Surrogate-model predictions

I4/m Nb5Te4(100) on Pnnm Zr2Se(110) by estimated r2SCAN+rVV10 -> ideal work of separation 1.1 J m⁻²
Fm-3m Ag(100) on P63/mmc Pt2Si3(10-10) by estimated r2SCAN+rVV10 -> ideal work of separation 2 J m⁻²
Y(0001)/RuB2(210) by estimated r2SCAN+rVV10 (remark: this method has passed no lab check, and failed one on pairs that react) -> ideal work of separation 3.6 J m⁻²
C2/m ZnV2O6(001) on I4/mmm Bi2O2Se(103) by estimated r2SCAN+rVV10 -> ideal work of separation 0.7 J m⁻²
Bi(0001)/LiNbO3(11−20) by estimated r2SCAN+rVV10 (remark: this method failed a lab check: a work of adhesion's change between two substrates) -> ideal work of separation 0.3 J m⁻²
Sb(0001)/N-terminated MoN(11−20) by estimated r2SCAN+rVV10 (remark: this method has passed no lab check, and failed one on pairs that react) -> ideal work of separation 0.4 J m⁻²
P-6m2 WC(10-10) on Pnma SrSnO3(010) by estimated r2SCAN+rVV10 (remark: this method failed a lab check: work of separation) -> ideal work of separation 2 J m⁻²
P-6m2 MoC(10-10)/Pnma LaLuO3(001) by estimated r2SCAN+rVV10 (remark: this method failed a lab check: work of separation) -> ideal work of separation 1.8 J m⁻²
Cr(110)/MgF2(110) by estimated r2SCAN+rVV10 (remark: this method failed a lab check: a work of adhesion's change between two substrates) -> ideal work of separation 0.8 J m⁻²
R-3m Ti8C5(0001)/Pnma LaYO3(110) by estimated r2SCAN+rVV10 (remark: this method failed a lab check: work of separation) -> ideal work of separation 2.2 J m⁻²
Fm-3m PtSn2(111)/Fm-3m TaC(100) by estimated r2SCAN+rVV10 -> ideal work of separation 1.1 J m⁻²
Pm-3m BaMoO3(100)/I-4 Ni3P(110) by estimated r2SCAN+rVV10 -> ideal work of separation 1.9 J m⁻²
Cmcm TaB(010)/C2/m Y2Si2O7(010) by estimated r2SCAN+rVV10 (remark: this method failed a lab check: work of separation) -> ideal work of separation 2.2 J m⁻²
Pnma PtSi(100) on Pa-3 PdAs2(100) by estimated r2SCAN+rVV10 -> ideal work of separation 2.1 J m⁻²
Pm-3m ZrRu(100)/P4/mbm RbAlF4(111) by estimated r2SCAN+rVV10 (remark: this method failed a lab check: work of separation) -> ideal work of separation 1.1 J m⁻²
P63/mmc NiAs(10-10)/P63mc MoN(11-20) by estimated r2SCAN+rVV10 -> ideal work of separation 2 J m⁻²
Pbcn FeAl3Si2(100)/Pnma Mg2SiO4(100) by estimated r2SCAN+rVV10 (remark: this method failed a lab check: work of separation) -> ideal work of separation 1.3 J m⁻²
I4/mmm MoSi2(101)/Fm-3m Co2FeAl(100) by estimated r2SCAN+rVV10 -> ideal work of separation 4.4 J m⁻²
Ibam Ti6Ge5(010)/Fd-3m Ge(100) by estimated r2SCAN+rVV10 (remark: this method failed a lab check: work of separation) -> ideal work of separation 2.1 J m⁻²
Fm-3m VH2(110) on Fm-3m ZrN(100) by estimated r2SCAN+rVV10 -> ideal work of separation 2.3 J m⁻²
P63/mmc Ti3SiC2(0001)/P63/mmc Cr2AlC(0001) by estimated r2SCAN+rVV10 -> ideal work of separation 4.8 J m⁻²
P-31c Ti3O(10-11)/Fm-3m Au(110) by estimated r2SCAN+rVV10 -> ideal work of separation 4.3 J m⁻²
Pnma SrRuO3(010)/Cmcm YGe(111) by estimated r2SCAN+rVV10 -> ideal work of separation 3.7 J m⁻²
Fm-3m Au(111)/R-3m CuGaO2(11-20) by estimated r2SCAN+rVV10 (remark: this method failed a lab check: work of separation) -> ideal work of separation 1.3 J m⁻²